B7H13N3O3 [P21]
functional: ML-r²SCAN+rVV10
estimated hydrostatic deformation potential of the gap (dE_g/dlnV): 0.27 eV

F6IrRa [R-3m]
functional: ML-DFT-r2SCAN
me* (∥ ab): 21.0 m0

Mo8Nb3V [Immm]
functional: ML-DFT-r2SCAN
g(EF): 0.469 per eV per atom

As4Li9Na3Se16 [I-43m]
functional: ML-r²SCAN+rVV10
ΔEf with SOC: -0.87 eV atom⁻¹

Al3Rh4 [C2/m]
functional: ML-DFT-r2SCAN
absorptive part ε2 of the interband dielectric function averaged from 800 to 2500 nm: 36.7

BaTiO3 (110) (P4mm) on top of MgTiO3 (01-12) (R-3)
functional: ML-r²SCAN+rVV10 with HSE06 band edges
ΔEc (BaTiO3 relative to MgTiO3): -1.55 eV

Ba2Ga4La2MnPt4 [Pmma]
functional: ML-DFT-r2SCAN
single-crystal elastic constant C33: 106 GPa

Ge2Mg8Pt [C2/m]
functional: ML-DFT-r2SCAN
g(EF): 0.226 per eV per atom

K2PtCl6 (100) (Fm-3m) on top of ScAl3C3 (10-14) (P63/mmc), coincidence cell 2
functional: ML-r²SCAN+rVV10 with HSE06 band edges
ΔEc (K2PtCl6 relative to ScAl3C3): -0.26 eV

AlCr12B5W2Au10 [Cmmm]
functional: ML-DFT-r2SCAN
unscreened intraband plasma energy: 2.68 eV

PrNiC2 [Amm2], (011) surface
functional: ML-DFT-r2SCAN
direction-averaged surface stress (tensile positive): 0.76 N/m

niobium oxytrifluoride [Cmcm]
functional: ML-r²SCAN+rVV10 and r²SCAN
combined IR intensity of all vibrational modes: 6400 km/mol

AcCd2MnH8 [P-3m1]
functional: ML-r²SCAN shifted to the HSE06 gap
estimated absorption onset relative to the band gap: 0.426 eV

SrAl6Ni2 [P4/mmm]
functional: ML-DFT-r2SCAN
visible light transmission (VLT) through a 10 nm film: 15.5 %

CaGaSnSr [Amm2]
functional: ML-DFT-r2SCAN
K/μ: 1.34

Ba3LaP3 [P212121]
functional: ML-DFT-r2SCAN
zero-point vibrational energy (ZPVE): 24.1 meV/atom

AlSZr2 [P4/mmm]
functional: ML-DFT-r2SCAN
g(EF): 0.498 per eV per atom

AlGaP2 [P-4m2], Mg on the Ga site (Mg_Ga)
functional: ML-DD-RSH-CAM
remark: further charges may be stable
(-/0) level's depth below the conduction band minimum: 2.26 eV

C8H26Br6O4Se4Te [P-1]
functional: ML-r²SCAN shifted to the HSE06 gap+SOC
α_direct at λ = 589 nm: 0.0 per μm

Ta5Pt12Au3Se25S [P4mm]
functional: ML-DFT-r2SCAN
single-crystal elastic constant C13: 45 GPa

V6RhGe [Pm-3]
functional: ML-DFT-r2SCAN
theoretical density: 7.54 g cm⁻³

W (100) (Im-3m) deposited on Pr2O3 (0001) (P-3m1), coincidence cell 3
functional: ML-r²SCAN+rVV10
interface dipole: 1.52 eV

CsSmSnS4 [P212121], N on S's site
functional: ML-r²SCAN+rVV10 with HSE06 band edges
remark: further charges may be stable; 4f levels left out
(0/+) level's depth below the conduction band minimum: 2.26 eV

Bi3H7Ir5O6 [P-1]
functional: ML-r²SCAN+rVV10 shifted to the HSE06 gap
lowest photon energy with direct absorption coefficient α_dir ≥ 1 μm⁻¹: 1.61 eV

Cs2NpI5Cl [I4mm]
functional: ML-r²SCAN+rVV10
c-axis hole effective mass: 2.68 m0

Ba2Ga2Ge [C2/m]
functional: ML-DFT-r2SCAN
minimum plasma frequency: 1.22 eV

Mg3O14P4Sr [P21/c]
functional: ML-r²SCAN+SOC
magnitude of the valence-band spin splitting: 0.00 meV

O6PuRb5 [C2/m]
functional: ML-r²SCAN+U
θ_Debye: 237 K

S2SeSr3 [P-3m1]
functional: ML-r²SCAN+rVV10
estimated dE_g^dir/d ln V: 1.83 eV

In4Se3Te [R3m]
functional: ML-r²SCAN+rVV10
estimated minimum direct band gap with spin-orbit coupling: 0.49 eV

LiSn4Te7 [C2/m]
functional: ML-DFT-r2SCAN
V/N: 31.7 Å³/atom

Li3CaLaCu2Te2 [P4/nmm]
functional: ML-DFT-r2SCAN
total density of states (TDOS) at EF: 0.276 per eV per atom